Estimated by a model fitted to DFT

{"formula": "R-3m LiPb(10-11) on Pnma ScAlO3(001)", "xc": "surrogate r2SCAN+rVV10", "remark": "this method failed a lab check: work of separation", "work of separation W_sep [J m⁻²]": 1.12}
{"formula": "La2Pd2O5(100) [P42/m] on top of PbTi3O7(001) [P21/m]", "xc": "surrogate r2SCAN+rVV10", "work of separation W_sep [J m⁻²]": 1.59}
{"formula": "Ca2Si(001) [Pnma] on top of BaMoO4(112) [I41/a]", "xc": "surrogate r2SCAN+rVV10", "work of separation W_sep [J m⁻²]": 1.1}
{"formula": "Fddd Ag2SO4(001) on R-3m Ba3As2O8(0001)", "xc": "surrogate r2SCAN+rVV10", "work of separation W_sep [J m⁻²]": 0.6}
{"formula": "R-3m CuRhO2(10-14) on P-3m1 AgScSe2(10-10)", "xc": "surrogate r2SCAN+rVV10", "work of separation W_sep [J m⁻²]": 2.45}
{"formula": "Fm-3m Yb(111) on I4/mcm W2B(101)", "xc": "surrogate r2SCAN+rVV10", "work of separation W_sep [J m⁻²]": 2.79}
{"formula": "Fd-3m TiW(110) [bcc (110)] on Fm-3m Co2FeAl(110)", "xc": "surrogate r2SCAN+rVV10", "work of separation W_sep [J m⁻²]": 5.07}
{"formula": "C2/m TaAs2(10-1) on P-3m1 SiTe2(0001)", "xc": "surrogate r2SCAN+rVV10", "work of separation W_sep [J m⁻²]": 0.35}
{"formula": "LaPd3(111) [Pm-3m] on top of NbN(10-12) [P-6m2]", "xc": "surrogate r2SCAN+rVV10", "work of separation W_sep [J m⁻²]": 3.06}
{"formula": "Bi2Ru2O7(100) [Fd-3m] on top of B(01-12) [R-3m]", "xc": "surrogate r2SCAN+rVV10", "remark": "this method failed a lab check: work of separation", "work of separation W_sep [J m⁻²]": 4.41}
{"formula": "Pb(111) coating on V2C(111) (ζ-Fe2N structure)", "xc": "surrogate r2SCAN+rVV10", "remark": "this method has passed no lab check, and failed one on pairs that react", "work of separation W_sep [J m⁻²]": 2.05}
{"formula": "LaMg2(111) [Fd-3m] on top of 4H SiC(0001)A", "xc": "surrogate r2SCAN+rVV10", "remark": "this method failed a lab check: work of separation", "work of separation W_sep [J m⁻²]": 4.41}
{"formula": "TiN(001) on PtSi(210) (MnP structure)", "xc": "surrogate r2SCAN+rVV10", "remark": "this method has passed no lab check, and failed one on pairs that react", "work of separation W_sep [J m⁻²]": 1.62}
{"formula": "ZnS(110) [F-43m] on top of Li3Sb(110) [Fm-3m]", "xc": "surrogate r2SCAN+rVV10", "work of separation W_sep [J m⁻²]": 0.74}
{"formula": "Pm-3m HfIr3(100) on I-43d Y2C3(100)", "xc": "surrogate r2SCAN+rVV10", "work of separation W_sep [J m⁻²]": 3.83}
{"formula": "HfO2(101) [P42/nmc] on top of ZnO(10-10) [P63mc]", "xc": "surrogate r2SCAN+rVV10", "work of separation W_sep [J m⁻²]": 1.41}